Machine-learning estimates, not calculations

BaPd (010)/Fe (100) interface
functional: ML-predicted r2SCAN+rVV10
ideal work of separation: 1.3 J/m^2

Sb (0001)/TaN (101̄1) [P6̄m2] interface
functional: ML-predicted r2SCAN+rVV10
ideal work of separation: 2.6 J/m^2

Cs (110)/Nb₂C (100) interface
functional: ML-predicted r2SCAN+rVV10
ideal work of separation: 0.8 J/m^2

P63/mmc Ti2AlN(0001) on P63/mmc SrAgP(0001)
functional: ML-predicted r2SCAN+rVV10
remark: this method failed a lab check: work of separation
ideal work of separation: 2.9 J/m^2

Zn (0001)/ScB₁₂ (111) interface
functional: ML-predicted r2SCAN+rVV10
ideal work of separation: 2.5 J/m^2

Y₂O₃ (110)/t-HfO₂ (100) interface
functional: ML-predicted r2SCAN+rVV10
ideal work of separation: 3.2 J/m^2

W₂B (001)/ZnSb (100) interface
functional: ML-predicted r2SCAN+rVV10
remark: this method failed a lab check: work of separation
ideal work of separation: 3.1 J/m^2

YB₂ (101̄0)/TlInS₂ (101̄2) interface
functional: ML-predicted r2SCAN+rVV10
remark: this method failed a lab check: work of separation
ideal work of separation: 2.1 J/m^2

P63mc MoN(10-10) on Cmcm CaAg(001)
functional: ML-predicted r2SCAN+rVV10
ideal work of separation: 2.3 J/m^2

La₂SiO₅ (1̄01) (X1 oxyorthosilicate structure) covered by Pd (001)
functional: ML-predicted r2SCAN+rVV10
remark: this method failed a lab check: a work of adhesion's change between two substrates
ideal work of separation: 1.2 J/m^2

YH₂ (111)/TaSb₂ (101̄) interface
functional: ML-predicted r2SCAN+rVV10
ideal work of separation: 1.5 J/m^2

Y₃Ge₄ (001)/Co₂Al₉ (101) interface
functional: ML-predicted r2SCAN+rVV10
ideal work of separation: 2.2 J/m^2

LiZn (100)/Al (100) interface
functional: ML-predicted r2SCAN+rVV10
ideal work of separation: 1.7 J/m^2

Ta-ended TaN (101̄1) (tungsten carbide structure) covered by Cd (0001)
functional: ML-predicted r2SCAN+rVV10
remark: this method has passed no lab check, and failed one on pairs that react
ideal work of separation: 2.4 J/m^2

YPd₃ (100)/Ir₂Si (001) interface
functional: ML-predicted r2SCAN+rVV10
ideal work of separation: 3.7 J/m^2

NiSb₂ (010)/CoSi₂ (111) interface
functional: ML-predicted r2SCAN+rVV10
ideal work of separation: 1.4 J/m^2

Sc₂O₂S (0001)/YNiSb (110) interface
functional: ML-predicted r2SCAN+rVV10
ideal work of separation: 1.1 J/m^2

body-centered cubic W (110)/WP₂ (010) interface
functional: ML-predicted r2SCAN+rVV10
ideal work of separation: 3.3 J/m^2

C2/m Ni3Sn4(20-1) on I4/mmm Mn2Au(001)
functional: ML-predicted r2SCAN+rVV10
ideal work of separation: 2.8 J/m^2

InTe (100)/Sr₃BiN (110) interface
functional: ML-predicted r2SCAN+rVV10
remark: this method failed a lab check: work of separation
ideal work of separation: 0.8 J/m^2

TiO₂ (112) [I4₁/amd]/ZrSe₃ (101) interface
functional: ML-predicted r2SCAN+rVV10
ideal work of separation: 0.4 J/m^2

AlN (0001)B/LiO (0001) interface
functional: ML-predicted r2SCAN+rVV10
ideal work of separation: 2.7 J/m^2

Y-ended YB₂ (0001) (aluminium diboride structure) covered by Ce (001)
functional: ML-predicted r2SCAN+rVV10
remark: this method has passed no lab check, and failed one on pairs that react
ideal work of separation: 1.8 J/m^2

V₆Si₅ (010)/AuZn (100) interface
functional: ML-predicted r2SCAN+rVV10
ideal work of separation: 3.1 J/m^2